Estimates from a network trained on simulations for materials that may not exist (not calculations).

| formula | symmetry | case | method | remark | ε(0/−) − E$_v$ [eV] |
|---|---|---|---|---|---|
| CsErCdTe3 | Cmcm | Mg on Er's site | ML-DD-RSH-CAM | further charges may be stable; 4f levels left out | 0.3 |
| rhombohedral RbNaIn$_2$O$_4$ | R$\bar{3}$m | $\mathrm{V_{In}}$ | ML-r2SCAN with HSE06 band edges | further charges may be stable | 1.6 |
| Ti2(CN2)N2 | Aea2 | N vacancy | ML-DD-RSH-CAM | further charges may be stable | 2.7 |
| cubic N | Fd$\bar{3}$m | $\mathrm{C_{N}}$ | ML-DFT (r2SCAN) | further charges may be stable | 3.0 |
| CaGa4P4Se | R3m | P on Se's site | ML-r2SCAN with HSE06 band edges | further charges may be stable | 0.2 |
| rhombohedral B$_2$O$_3$ | R$\bar{3}$c | $\mathrm{C_{O}}$ | ML-r2SCAN with HSE06 band edges | further charges may be stable | 4.1 |
| monoclinic In$_2$Ti$_2$O$_7$ | C2/m | $\mathrm{Mg_{In}}$ | ML-r2SCAN with HSE06 band edges | further charges may be stable | 1.1 |
| CaSm2NiO6 | P21/c | O vacancy | ML-r2SCAN with HSE06 band edges | further charges may be stable; 4f levels left out | 2.3 |
| monoclinic Ag$_2$P$_2$O$_7$ | C2/c | vanadium at the Ag position | ML-r2SCAN+rVV10 with HSE06 band edges | further charges may be stable | 2.2 |
| Cu2CdSnTeSe3 | Cm | N on Te's site | ML-hybrid DFT (HSE06) | further charges may be stable | 0.0 |
| monoclinic Ba$_3$In$_2$P$_4$ | C2/c | $\mathrm{C_{P}}$ | ML-r2SCAN+rVV10 with HSE06 band edges | further charges may be stable | 0.5 |
| orthorhombic Sr$_2$CaP$_2$ | Ibam | $\mathrm{C_{P}}$ | ML-hybrid DFT (HSE06) | further charges may be stable | 1.0 |
| orthorhombic Na$_2$AuSb | Cmcm | $\mathrm{As_{Sb}}$ | ML-r2SCAN+rVV10 with HSE06 band edges | further charges may be stable | 1.0 |
| CsAlTe2 | I-42d | Fe on Te's site | ML-r2SCAN+rVV10 with HSE06 band edges | further charges may be stable | 1.7 |
| cubic HfAs$_2$O$_7$ | Pa$\bar{3}$ | $\mathrm{V_{Hf}}$ | ML-r2SCAN with HSE06 band edges | further charges may be stable | 2.2 |
| HfO2 | P21/c | Al on Hf's site | ML-hybrid DFT (HSE06) | further charges may be stable | 0.9 |
| Pt2SnS6 | C2/m | interstitial H | ML-hybrid DFT (HSE06) | further charges may be stable | 1.7 |
| SrCa3Tm8Se12S4 | P31c | N on S's site | ML-hybrid DFT (HSE06) | further charges may be stable; 4f levels left out | 0.2 |
| trigonal Zn$_2$InAlS$_5$ | P31m | $\mathrm{S_{i}}$ | ML-hybrid DFT (HSE06) | further charges may be stable | 1.8 |
| monoclinic SrGaF$_5$ | C2/c | $\mathrm{V_{F}}$ | ML-hybrid DFT (HSE06) | further charges may be stable | 6.5 |
| monoclinic Sr$_2$MgTeO$_6$ | C2/m | $\mathrm{Li_{Sr}}$ | ML-r2SCAN with HSE06 band edges | further charges may be stable | 1.0 |
| orthorhombic Al$_2$O$_3$ | Pna2$_1$ | $\mathrm{Mg_{Al}}$ | ML-DD-RSH-CAM | further charges may be stable | 2.5 |
| Ag2SnTeS2 | Imm2 | N on S's site | ML-r2SCAN+rVV10 with HSE06 band edges | further charges may be stable | 0.4 |
| monoclinic AcO6PaSr2 | P21/c, monoclinic | Ac on the Pa site | ML-hybrid DFT (HSE06) | further charges may be stable | 0.7 |